Machine-learning estimates, not calculations

According to estimated HSE06 hybrid DFT, the (B_Hf–N_O) defect complex in o-hafnium dioxide in Pca2₁, orthorhombic (remark: shallow levels aren't counted) has a (2-/3-) thermodynamic transition level above the valence band edge of 5.59 eV.

According to ML-predicted HSE06 hybrid DFT, the (Be_In–Ga_Zn) defect complex in IGZO (InGaZnO₄) in P2/m, monoclinic (an ordered alloy) (remark: shallow levels aren't counted) has a (+/0) thermodynamic transition level above the valence band edge of 0.47 eV.

According to ML-HSE06 hybrid DFT, the (Va_N–Clᵢ) defect complex in hexagonal gallium(III) nitride (remark: shallow levels aren't counted) has a (2+/+) thermodynamic transition level above the valence band edge of 1.65 eV.

According to ML-predicted HSE06 hybrid DFT, the (Zr_Al–Naᵢ) defect complex in α-aluminium oxide in R3̄c, rhombohedral (remark: shallow levels aren't counted) has a (2+/+) thermodynamic transition level above the valence band edge of 5.56 eV.

According to ML-predicted HSE06 hybrid DFT, the (Cl_O–Sb_Ce) defect complex in cubic cerium(IV) oxide (remark: shallow levels aren't counted) has a (2+/0) thermodynamic transition level above the valence band edge of 2.81 eV.

According to ML-HSE06 hybrid DFT, Sn on Ca's site next to W on Ca's site in CaF2 in Fm-3m (remark: shallow levels aren't counted) has a (2-/3-) thermodynamic transition level above the valence band edge of 8.82 eV.

At the ML-estimated HSE06 hybrid DFT level, the (As_Sc–Mg_Sc) defect complex in cubic scandium(III) oxide in Ia3̄, cubic (remark: shallow levels aren't counted) shows a (+/-) thermodynamic transition level above the valence band edge of 3.16 eV.

At the estimated HSE06 hybrid DFT level, the (Nb_Zn–Mnᵢ) defect complex in wurtzite zinc(II) oxide in P6₃mc, hexagonal (remark: shallow levels aren't counted) shows a (3+/2+) thermodynamic transition level above the valence band edge of 1.41 eV.